Rough figures, taken from calculations and perturbed at random

compound, symmetry, case, functional, remark, result
monoclinic ZrO2, P21/c, Al on Zr's site next to Si on Zr's site, approximate HSE06, -, thermodynamic charge transition level (0/-1) from the valence band 0.89 eV
c-Si, -, nearest-neighbour configuration of a single Zn atom replacing Si and a single Cr interstitial, approximate HSE06, -, ε(0/-1) − E_V 0.73 eV
3C-GaP, -, "nearest-neighbor pair of an extra, interstitial H atom and the P vacancy", approximate HSE06, v_P–H_i can rearrange into a lower defect; v_P can rearrange into a lower defect, binding energy for all-neutral constituents 2.51 eV
4H-SiC, P63mc, N atom occupying a C site next to a V_C vacancy, approximate HSE06, -, binding energy (positive if they attract) (N_C(+1) + v_C(-1) → N_C–v_C(0)) 1.11 eV
bixbyite In2O3, -, C on O's site next to Sn on In's site, approximate HSE06, -, ε(+2/0) − E_V 2.24 eV
zinc-blende GaSb, -, Te replacing a Sb atom beside Be at a Ga site, approximate HSE06, -, binding energy (Fermi level at the conduction band's bottom) 0.46 eV
diamond, -, B on C's site next to interstitial C, approximate HSE06, -, binding energy (positive if they attract) (Fermi level at the valence band's top) 2.7 eV
α-Al2O3, -, complex of substitutional Ge on the Al sublattice and a V_O vacancy, approximate HSE06, Ge_Al–v_O can rearrange into a lower defect, thermodynamic charge transition level (+3/+1) from the valence band 1.99 eV
rhombohedral perovskite LaAlO3, -, Sr substituting for La and a vacant La site on neighbouring sites, approximate HSE06, -, ε(-3/-4) above the valence band maximum 0.7 eV
bulk hexagonal BN, -, N_B-V_B pair, approximate HSE06, -, transition level below conduction band (-1/-2) 1.62 eV
HfZrO4, Pc, "O vacancy immediately neighbouring one N atom in place of a host O atom, an ordered alloy", approximate HSE06, a level of N_O–v_O may be missing, binding energy associated with N_O(+1) + v_O(+2) → N_O–v_O(+3) 0.72 eV
InGaZnO4, P2/m, "F on O's site next to interstitial H, an ordered alloy", approximate HSE06, at or just beyond a band edge in HSE06, ε(+2/0) − E_V 2.72 eV
wurtzite AlN, -, Ge_Al-H_i complex, approximate HSE06, -, binding energy (positive if they attract) (Ge_Al(+1) + H_i(-1) → Ge_Al–H_i(0)) 0.41 eV
wurtzite BeO, -, 1NN complex of B at a site normally held by Be with the Li-on-Be substitution, approximate HSE06, B_Be–Li_Be(-6) can rearrange into a lower defect; some electrons of B_Be–Li_Be(-6) may be the host's own; B_Be–Li_Be(-6) may not be converged; B_Be(-4) can rearrange into a lower defect; B_Be(-4) may not be converged, binding energy (positive if they attract) (B_Be(-4) + Li_Be(-1) + e⁻ → B_Be–Li_Be(-6)) -1.82 eV
wurtzite GaN, -, Cd substituting for Ga beside a Ca atom occupying a Ga site, approximate HSE06, -, association energy for Ca_Ga(+1) + Cd_Ga(0) → Ca_Ga–Cd_Ga(+1) 0.23 eV
β-Ga2O3, C2/m, N_O-Li_i complex, approximate HSE06, -, transition level for +2/+1 relative to the VBM 1.52 eV
litharge-type SnO, -, F_O-N_O complex, approximate HSE06, -, pair binding energy at total charge 0 0.48 eV
HfO2, Pca21, "Ti migration by the vacancy mechanism, polar orthorhombic, on Hf's site, paired with a vacancy of Hf, charge -4", approximate r2SCAN, -, migration barrier (along [0 0 1]) 2.64 eV
2H-MoS2, -, substitutional N on the S site and P occupying one S site side by side, approximate HSE06, -, binding energy (positive if they attract) (between neutral defects) 0.99 eV
ZnTe, F-43m, P_Te-P_Te complex, approximate HSE06, -, pair binding energy for a Fermi level at mid-gap -0.2 eV
2H-WS2, P63/mmc, Mo at a W site beside Cl substituting for S, approximate HSE06, at or just beyond a band edge in HSE06, thermodynamic charge transition level (0/-1) from the valence band 1.5 eV
zinc-blende CdTe, -, Cl on Te's site next to a vacancy of Cd, approximate HSE06, -, transition level above valence band (+1/-1) 0.1 eV
rutile SnO2, -, "F(O) diffusing via V(O), q = +1", approximate r2SCAN, "The lowest form has the vacancy as far from the guest as the definition allows, so they may repel, and be kept together only by the definition; In r2SCAN, at the highest saddle, a mostly filled level lies 0.13 eV above the host's conduction edge, so with that method's gap the defect may not hold this charge there", migration barrier (in all three dimensions) 3.02 eV
cuprite Cu2O, -, Cl_O-Mg_Cu pair, approximate HSE06, Cl_O–Mg_Cu can rearrange into a lower defect, fixed-charge binding energy (q = +2) 0.2 eV